Estimated by a model fitted to DFT

* bixbyite indium(III) oxide (Ia-3, no. 206), K–Sn defect pair (K_In–Sn_In): ML-HSE06 (remark: shallow levels aren't counted) transition level ε(+1/0) measured from the VBM 0.64 eV
* HfO2 (Pca21), Se on O's site next to interstitial Cr: ML-estimated HSE06 (remark: shallow levels aren't counted) transition level ε(+3/+2) measured from the VBM 2.04 eV